Estimated by a model fitted to DFT

| crystal | space group | system | theory | remark | result |
|---|---|---|---|---|---|
| ZrO2 | P42/nmc | interstitial niobium diffusion, tetragonal, charge +5 | surrogate r2SCAN | - | migration enthalpy 2.94 eV |
| beta-Ga2O3 | C2/m | As atom occupying a Ga site paired with Ca at a Ga site | estimated HSE06 | shallow levels aren't counted | +2/+1 charge-state transition energy above the VBM 0.24 eV |
| Hf0.5Zr0.5O2 in hafnia's polar orthorhombic form, with Hf and Zr in alternate (001) planes | - | nearest-neighbour configuration of Ga substituting for Hf and an interstitial K atom | ML-estimated HSE06 | shallow levels aren't counted | ε(+1/0) − E_V 0.62 eV |
| silicon | - | interstitial Cu next to interstitial Ni | estimated HSE06 | - | binding energy of the neutral pair 0.18 eV |
| wurtzite AlN | - | nickel interstitial beside interstitial nitrogen | ML-estimated HSE06 | shallow levels aren't counted | +1/0 charge-state transition energy above the VBM 2.46 eV |
| monoclinic HfO2 | - | complex of iodine on the oxygen site and silicon replacing a hafnium atom | surrogate HSE06 | shallow levels aren't counted | +7/+5 level relative to the VBM 0.23 eV |
| zinc-blende GaAs | - | substitutional Ge on the Ga site and Hf substituting for Ga on neighbouring sites | surrogate HSE06 | - | reaction energy gain for Ge_Ga(+1) + Hf_Ga(+1) → Ge_Ga–Hf_Ga(+2) -0.27 eV |
| hafnon (HfSiO4) | - | Cu_Si-In_Si complex | ML-estimated HSE06 | shallow levels aren't counted | (+2/+1) level measured from the valence band maximum 0.1 eV |
| wurtzite GaN | - | Ge on Ga's site next to interstitial Cu | ML-HSE06 | shallow levels aren't counted | +2/0 level relative to the VBM 2.55 eV |
| cubic BAs | F-43m | Nb_B-Ni_i complex | ML-HSE06 | - | binding energy at E_F = the conduction band's bottom 0.27 eV |
| Al2O3 | C2/m | I_O bound to a nearest-neighbour O vacancy carrying total charge +1, θ-phase | surrogate r2SCAN | - | diffusion barrier 4.24 eV |
| InP | - | C_In-V_In pair [-2], zinc-blende | estimated HSE06 | - | rate-limiting migration barrier 3.18 eV |
| β-Si3N4 | - | I_N–V_N pair in the -1 charge state | surrogate r2SCAN | - | migration barrier 5 eV |
| α-BeO | - | Re_Be-Co_i pair | ML-estimated HSE06 | - | binding energy with the Fermi level at the valence band's top -4.07 eV |
| zinc-blende GaSb | F-43m | C_i defect adjacent to an interstitial N atom | surrogate HSE06 | shallow levels aren't counted | +1/-1 level relative to the VBM 0.4 eV |
| YF3 | - | +1 state of Cu interstitial, orthorhombic | ML-estimated r2SCAN | - | migration barrier 1.08 eV |
| diamond-cubic Ge | Fd-3m | B on Ge's site next to Sb on Ge's site | ML-HSE06 | - | binding energy, neutral complex from neutral partners 1.09 eV |
| 2H-MoS2 | P63/mmc | Nb on Mo's site next to W on Mo's site | ML-predicted HSE06 | - | charge-conserving binding energy for Nb_Mo(-1) + W_Mo(0) → Nb_Mo–W_Mo(-1) -0.13 eV |
| quartz-type GeO2 | - | nearest-neighbour configuration of substitutional La on the Ge site and a single Ge vacancy | ML-HSE06 | - | binding energy (positive if they attract) (La_Ge(+1) + v_Ge(0) → La_Ge–v_Ge(+1)) 3.9 eV |
| alpha-SnO | - | La atom occupying a Sn site paired with an O_i interstitial | ML-predicted HSE06 | - | binding energy (positive if they attract) (La_Sn(-1) + O_i(0) → La_Sn–O_i(-1)) 0.8 eV |
| CaF2 | Fm-3m | Li on Ca's site next to Mn on Ca's site | surrogate HSE06 | - | energy gain upon Li_Ca(+1) + Mn_Ca(+2) → Li_Ca–Mn_Ca(+3) -0.18 eV |
| zinc-blende ZnSe | - | P at a site normally held by Zn directly beside the Na interstitial | ML-predicted HSE06 | - | binding energy associated with P_Zn(+1) + Na_i(+1) → P_Zn–Na_i(+2) -0.2 eV |
| 4H-SiC | P63mc | B_C-Mn_C pair | ML-predicted HSE06 | shallow levels aren't counted | +2/+1 ionization level above the VBM 0.7 eV |
| ZnO | P63mc | B atom at an interstitial site carrying total charge -1, wurtzite | surrogate r2SCAN | - | migration barrier 1.35 eV |